Note: every value here is a machine-learned estimate of the named method's result; none was calculated or measured. Some random noise has been added.

Note that the ML-estimated HSE06 binding energy of the complex (neutral defects, positive means attraction) for Ag on Si's site next to interstitial Al in diamond cubic Si (Fd-3m) is 2.23 eV.
The ML-estimated r2SCAN+rVV10 result for the interfacial work of separation of the Mg(0001)/V-terminated V₃Si(001) (A15 type) interface after the addition of S at 3.7 atoms per nm² (remark: this method has passed no lab check, and failed one on pairs that react) is 1.4 J m-2.
As for the Co(0001)/BaO(001) (rock salt type) junction incorporating 0.60 ML of S (remark: not checked against measurements), the relaxed separation energy per unit area with ML-estimated r2SCAN comes out at 0.26 J m-2.
For a system consisting of Mo at an interstitial site attached to the Si3V cluster in diamond-cubic Ge, the ML-estimated HSE06 sequential binding energy (energy with which the preformed neutral cluster holds one further neutral interstitial) is about 3.6 eV.
We report the ML-estimated HSE06 incremental binding energy (separate cluster and interstitial minus the combined complex, all neutral) for an interstitial F atom bound to a vacant site bordered by one Bi in substitutional positions in silicon-I as 2.4 eV.
The predicted interfacial work of separation for Nb(110) on TiAl-terminated Ti₃AlN(111) (antiperovskite type) with a sheet density of 4.0e14 H atoms per cm² between them (remark: not checked against measurements), using ML-estimated r2SCAN, is 3.6 J m-2.
With the ML-estimated r2SCAN+rVV10 functional, the film-substrate work of separation (including relaxation, with the impurity remaining on the surface where it is more stable) for the CuZn(110)-on-GaN(101̄0) (wurtzite type) interface carrying Cl at 5.1 atoms per nm² (remark: this method failed its lab check) works out to 0.5 J m-2.
The minimum segregation energy (interface minus semiconductor interior, at the most favourable site) that ML-estimated r2SCAN assigns to interstitial Ag at an interface site in the amorphous La₀.₆Al₀.₄O₁.₅/Ge(100) stack (remark: an idealized interface; a learned potential made the glass) is about -1.8 eV.
We consider an extra Mn atom between lattice sites at the Lu (hcp)/SiGe(110) interface (remark: an idealized interface), for which the ML-estimated r2SCAN best-site segregation energy is -2.5 eV.
We report the ML-estimated HSE06 binding energy (positive if they attract) (between neutral defects) for a pair made of a titanium-on-boron substitution and the sulfur interstitial (Ti_B–Sᵢ) in c-boron nitride as about 4.4 eV.
ML-estimated HSE06 | Be on B's site next to interstitial vanadium in h-BN (P63/mmc) | binding energy (positive if they attract) (between neutral defects) | 4.5 eV
Within ML-estimated HSE06, the binding energy of the complex for neutral defects (energy cost of separating the pair) for the W–vacancy complex (W_Ge–V_O) in quartz-type GeO₂ comes to about 1.7 eV.
The ML-estimated r2SCAN value of the segregation energy (final minus initial energy as the dopant leaves the semiconductor interior for the best interface site) for the PtGe₂ (CaCl2 type)/Si(100) heterointerface hosting Ge at a site normally held by Si (remark: an idealized interface) is 0.0 eV.
The ML-estimated HSE06 result for the binding energy (isolated defects minus complex) for neutral defects of a complex of a substitutional vanadium impurity and a substitutional Ca impurity in diamond-cubic Ge (#227) is 2.22 eV.
Applied to a Ru–Ag defect pair (Ru_Ge–Ag_Si) in zinc-blende SiGe (an ordered alloy), ML-estimated HSE06 gives the pairing energy (isolated defects minus complex) for neutral defects as 0.6 eV.
ML-estimated r2SCAN puts the segregation energy for amorphous Ta₀.₇La₀.₃O₂.₂ on Si(100) with Zn on a host lattice site at the interface (remark: an idealized interface; a learned potential made the glass) at 0.32 eV.
The binding energy (positive if they attract) (between neutral defects) for the N_{O}–Ba_{Sr} pair in antiferrodistortive SrTiO3, according to ML-estimated HSE06, is 0.4 eV.
Note on a complex of a substitutional vanadium dopant and a substitutional Mg dopant in Si: binding energy (positive if they attract) (between neutral defects) with ML-estimated HSE06 is about 2.16 eV.
